# Values estimated by a neural network for real and hypothetical materials

(1 1 0)-oriented tetragonal Bi3 Sn3 W23 surface (P4mm) / ML-RPBE / adsorption energy of H by RPBE: -0.65 eV
(0 1 0)-oriented orthorhombic C1 Ce3 N2 surface (Immm) / ML-DFT (r2SCAN) / adsorption energy of H by r2SCAN: -0.70 eV
(1 1 0)-oriented tetragonal In1 Pt2 Ti2 surface (P42/mnm) / ML-DFT (r2SCAN) / adsorption energy of O by r2SCAN: -2.12 eV
TaTe (P63/mmc), (10-10) surface / ML-RPBE / adsorption energy of OH by RPBE: -0.73 eV
(10-11)-oriented rhombohedral Bi1 Ca1 O3 surface (R-3) / ML-RPBE / adsorption energy of N by RPBE: 2.19 eV
(0 0 1)-oriented orthorhombic P1 Ru1 surface (Pnma) / ML-RPBE / adsorption energy of H by RPBE: -0.21 eV
(1 1 2)-oriented tetragonal Ag1 Ga3 Nd1 surface (I4mm) / ML-RPBE / adsorption energy of OH by RPBE: -0.73 eV
(1 1 1)-oriented cubic Bi1 Mo3 surface (Pm-3n) / ML-RPBE / adsorption energy of C by RPBE: 1.39 eV